Surrogate-model predictions

According to estimated HSE06, the (Hf_O–Ba_Hf) defect complex in monoclinic hafnium(IV) oxide has a pairing energy ((Ba_Hf–Hf_O)⁻ from Ba_Hf²⁻ + Hf_O⁺, > 0 is attractive) of 1.86 eV.
According to estimated HSE06, the (Nᵢ–P_O) defect complex in monoclinic zirconium(IV) oxide has a pairing energy (n-type limit, E_F = E_c, > 0 is attractive) of -0.2 eV.
At the ML-predicted HSE06 level, the (Zr_Ga–Cu_Ga) defect complex in hexagonal gallium mononitride shows a pairing energy ((Cu_Ga–Zr_Ga)⁰ from Cu_Ga⁻ + Zr_Ga⁺, > 0 is attractive) of 0.63 eV.
According to surrogate HSE06, the (Cᵢ–Zr_Ga) defect complex in monoclinic gallium sesquioxide has a pairing energy ((Zr_Ga–Cᵢ)⁺ from Zr_Ga⁺ + Cᵢ⁰, > 0 is attractive) of 0.25 eV.
At the surrogate HSE06 level, Sc on Hf's site next to interstitial O in HfZrO4 in Pc (an ordered alloy) shows a pairing energy (neutral pair from neutral constituents, > 0 is attractive) of 0.67 eV.
According to ML-HSE06, the (Nb_Al–Ge_Al) defect complex in alpha-aluminum(III) oxide has a pairing energy (p-type limit, E_F = E_v, > 0 is attractive) of -0.81 eV.
According to ML-predicted HSE06, Al on Si's site next to Sb on Si's site in alpha-quartz SiO2 in P3221 has a pairing energy (n-type limit, E_F = E_c, > 0 is attractive) of -0.72 eV.
At the ML-predicted HSE06 level, N on O's site next to interstitial Na in wurtzite ZnO in P63mc shows a pairing energy ((N_O–Naᵢ)⁺ from N_O⁰ + Naᵢ⁺, > 0 is attractive) of 0.11 eV.